ML estimates for materials that may not exist (not simulated directly):

At the ML-r2SCAN+rVV10 level, the LaHfC2(0001) surface [R-3m] shows a surface energy of 1.50 J/m2.

At the ML-r2SCAN meta-GGA level, the GaNiLa3S7(11-20) surface [P63] shows a surface energy of 0.76 J/m2.

According to ML-r2SCAN meta-GGA, the In3Sc2Sr(112) surface [P4/mmm] has a surface energy of 0.86 J/m2.

According to ML-r2SCAN meta-GGA, the Cu3Ga8La8Ca9(112) surface [P4mm] has a surface energy of 0.81 J/m2.

According to ML-r2SCAN meta-GGA, the (101) surface of TiNi6Si [P4/mmm] has a surface energy of 2.60 J/m2.

At the ML-r2SCAN meta-GGA level, the TiBa2CsO4F(100) surface [I4/mcm] shows a surface energy of 0.57 J/m2.

According to ML-r2SCAN+rVV10, the InZnAgSe3(001) surface [Cm] has a surface energy of 0.53 J/m2.

At the ML-r2SCAN meta-GGA level, the CuSmBaS3(010) surface [Cmcm] shows a surface energy of 0.62 J/m2.

According to ML-r2SCAN meta-GGA, the HfSc2N3(11-20) surface [P-3m1] has a surface energy of 1.86 J/m2.

According to ML-r2SCAN meta-GGA, the NbTi2O5N(10-3) surface [P21/c] has a surface energy of 1.09 J/m2.

At the ML-r2SCAN meta-GGA level, the MnCo15O4F24(201) surface [Cm] shows a surface energy of 0.63 J/m2.

At the ML-r2SCAN meta-GGA level, the RhMgNb(001) surface [Pnma] shows a surface energy of 1.35 J/m2.

According to ML-r2SCAN meta-GGA, the WCaBaO5(001) surface [C2/c] has a surface energy of 0.68 J/m2.

According to ML-DFT (PBEsol), the AlZrHf2C2(11-21) surface [P63/mmc] has a surface energy of 2.29 J/m2.

According to ML-r2SCAN meta-GGA, the Ga3Ca2Sr(131) surface [Cmmm] has a surface energy of 0.68 J/m2.

According to ML-r2SCAN+rVV10, the (011) surface of BaMg(SeO3)2 [P21/c] has a surface energy of 0.53 J/m2.

At the ML-r2SCAN+rVV10 level, the TeSO(10-1) surface [P21/m] shows a surface energy of 0.25 J/m2.

According to ML-r2SCAN+U, the NiLiAsO4(011) surface [P2/c] has a surface energy of 0.85 J/m2.

According to ML-r2SCAN meta-GGA, the Nb2Cr2MgTe8(110) surface [Imm2] has a surface energy of 0.27 J/m2.

At the ML-r2SCAN+rVV10 level, the Au2CaGeSe2S2(100) surface [C2] shows a surface energy of 0.34 J/m2.

According to ML-r2SCAN meta-GGA, the Pb5Ti3O10(110) surface [I4/mmm] has a surface energy of 0.48 J/m2.

According to ML-r2SCAN meta-GGA, the Ru9Ga2TaHf6Li(001) surface [P4/mmm] has a surface energy of 2.36 J/m2.

According to ML-DFT (PBEsol), the (211) surface of Au2GeAl [Fm-3m] has a surface energy of 0.64 J/m2.

According to ML-r2SCAN meta-GGA, the (105) surface of YNi4Al8 [I4/mmm] has a surface energy of 1.82 J/m2.

According to ML-r2SCAN meta-GGA, the Pt2Ge3(10-11) surface [P63/mmc] has a surface energy of 0.93 J/m2.

According to ML-r2SCAN meta-GGA, the AgMoTe2(10-12) surface [P63/mmc] has a surface energy of 0.36 J/m2.

At the ML-r2SCAN meta-GGA level, the (100) surface of Ti6NbSiN2 [Pm] shows a surface energy of 2.33 J/m2.

According to ML-r2SCAN meta-GGA, the ScB2As4O11(100) surface [C2] has a surface energy of 0.25 J/m2.

At the ML-r2SCAN meta-GGA level, the MnMg4Sr3B8O20(201) surface [Cm] shows a surface energy of 0.85 J/m2.

According to ML-r2SCAN meta-GGA, the RuAuB2(110) surface [Pnma] has a surface energy of 1.34 J/m2.

At the ML-r2SCAN meta-GGA level, the CrMoC2(11-21) surface [P-6m2] shows a surface energy of 3.19 J/m2.

At the ML-DFT (PBEsol) level, the NbTi2NiN5(100) surface [C2/m] shows a surface energy of 1.17 J/m2.